Estimates, from a fitted model

For each compound: ML-estimated band gap energy [electron volts]; ML-estimated melting point T_m [K]
K3Zn(BO2)5, 4.2 1000
ScBr3, 4.0 1000
NaI0.6Br0.4, 5.7 930
Al0.1Cd0.91Sb0.09Te0.9, 1.4 1200
Sr3Bi4Se9, 0.61 1300
Ba2Cd0.2Zn0.8P2, 1.2 1500
YbZnO3 (P6_3cm, hexagonal), 3.4 2000
Al(BrO3)3, 5.3 570
Zn0.22Cd0.78O (P6_3mc, hexagonal), 2.3 1600
Cu3NbS2.1Se1.9, 2.3 1300
Ge0.81Sn0.19, 0.44 820
TaYS0.5O3.5, 3.1 2100
Ag2MnSiSe4, 2.1 1100
BaAg1.95Tl0.05SnS4, 1.8 1200
Ag2BiAs2S7, 1.5 800
Sn0.93Cu0.07S2, 1.7 980
KNd(TeO3)2, 3.6 1200
Ag3As0.72Er0.28S3, 1.9 880
SrInBS4, 3.2 1200
AgPO2(SO3), 4.6 730
N1.9B0.1O3, 3.1 300
Al0.07Cd0.93Sb0.1Te0.9, 1.3 1200
CsIn3Se5, 2.2 1100
Ag2WI4O14, 3.3 710